Formula  Method  Remark  Unrelaxed work of adhesion [J/m2]
LaNb on amorphous ZrO2  ML-r²SCAN  a learned potential made the glass  3.41
crystalline BaMoC$_{2}$ deposited on ZrO$_{2}$, with 7 interfacial O atoms per nm²  ML-r²SCAN  a learned potential made the glass  2.81
Ti$_{3}$Ca deposited on HfO$_{2}$  ML-r²SCAN  a learned potential made the glass  3.22
Zn$_{3}$Sr deposited on SiO$_{2}$  ML-r²SCAN  a learned potential made the glass  1.69
crystalline YZrN$_{2}$ deposited on ZrO$_{2}$  ML-r²SCAN  a learned potential made the glass  2.64
largely disordered Ca$_{3}$Lu deposited on ZrO$_{2}$, with 4.5 interfacial O atoms per nm²  ML-r²SCAN  a learned potential made the glass  4.18
largely disordered Tl3Ti on amorphous SiO2  ML-r²SCAN  a learned potential made the glass  0.43
Ti$_{3}$Ir deposited on Al$_{2}$O$_{3}$  ML-r²SCAN  a learned potential made the glass  3.50
SrMn deposited on Al$_{2}$O$_{3}$  ML-r²SCAN  a learned potential made the glass  2.27
AuGa on amorphous Al2O3  ML-r²SCAN  a learned potential made the glass  0.84
V3Ca on amorphous HfO2  ML-r²SCAN  a learned potential made the glass  2.87
crystalline HfWC$_{2}$ deposited on Al$_{2}$O$_{3}$  ML-r²SCAN  a learned potential made the glass  1.51
AuSr deposited on Al$_{2}$O$_{3}$, with 2 interfacial O atoms per nm²  ML-r²SCAN  a learned potential made the glass  2.14
crystalline Pb$_{3}$Ru deposited on Al$_{2}$O$_{3}$  ML-r²SCAN  a learned potential made the glass  0.24
crystalline Zr$_{3}$VN$_{4}$ deposited on Al$_{2}$O$_{3}$  ML-r²SCAN  a learned potential made the glass  1.63
crystalline SnC deposited on HfO$_{2}$  ML-r²SCAN  a learned potential made the glass  1.32
Al$_{3}$Mo deposited on ZrO$_{2}$  ML-r²SCAN  a learned potential made the glass  1.90
crystalline NbTaN2 on amorphous ZrO2  ML-r²SCAN  a learned potential made the glass  2.14
crystalline Ti3V on amorphous Al2O3 with 2 O/nm² between them  ML-r²SCAN  a learned potential made the glass  3.75
Pt3W on amorphous Al2O3  ML-r²SCAN  a learned potential made the glass  1.47
Pd$_{3}$Ti deposited on HfO$_{2}$  ML-r²SCAN  a learned potential made the glass  1.95
Sn$_{3}$Re deposited on ZrO$_{2}$, with 2 interfacial O atoms per nm²  ML-r²SCAN  a learned potential made the glass  1.30
crystalline Os$_{3}$Nb deposited on HfSiO$_{4}$  ML-r²SCAN  a learned potential made the glass  1.72
crystalline HfC on amorphous HfSiO4 with 4.5 O/nm² between them  ML-r²SCAN  a learned potential made the glass  2.23